# A fitted model's guesses for possibly hypothetical materials

According to ML-r²SCAN, BiNbO4 [Pnc2, #30] has a largest longitudinal piezoelectric voltage constant of 107 mV m/N.
At the ML-r2SCAN+U and HSE06 level, Se2Cr2O7 [P1, #1] shows a largest longitudinal piezoelectric voltage constant of 153 mV m/N.
According to ML-r2SCAN and HSE06, Y3AlVS7 [P63] has a largest longitudinal piezoelectric voltage constant of 66 mV m/N.
According to ML-r2SCAN+rVV10 and r2SCAN, TeHI3 [Pmn21] has a largest longitudinal piezoelectric voltage constant of 203 mV m/N.